crystal & symmetry & case & method & remark & result \\
\hline
Ta$_{21}$MnNb$_{7}$Al$_{15}$Co$_{2}$ & #3 & (110) slab & ML-r²SCAN & - & surface formation energy 2.53 J/m2 \\
K$_{2}$In$_{2}$GeSe$_{6}$ & #9 & - & ML-r²SCAN+rVV10 & - & estimated band gap 1.99 eV \\
KTaO$_{3}$–LaScO$_{3}$ heterointerface, strained to LaInO$_{3}$ (001) & - & - & an ML model of a dielectric-dependent hybrid with spin–orbit coupling & this method failed a lab check & valence band offset of KTaO$_{3}$ with respect to LaScO$_{3}$ 0.12 eV \\
Ag$_{30}$Ge$_{42}$Te$_{28}$ glass & - & - & ML-r²SCAN+rVV10 & a learned potential made the glass & Young's modulus 45.0 GPa \\
SrGeBi$_{2}$S$_{5}$ & #12 & - & ML-r²SCAN and r²SCAN+rVV10 & - & high-frequency dielectric constant 10.0 \\
Fr$_{3}$ZnH$_{5}$ & #140 & - & ML-r²SCAN & - & electron effective mass 0.65 mₑ \\
La$_{2}$Mg$_{7}$Bi$_{7}$Rh & #83 & (123) slab & ML-RPBE & - & adsorption energy of atomic hydrogen at the GGA-RPBE level -0.15 eV \\
Fm-3m Au(100) on P2/c ZnWO4(010) & - & - & ML-r²SCAN+rVV10 with HSE06 band edges & this method failed a lab check & n-type SBH 1.11 eV \\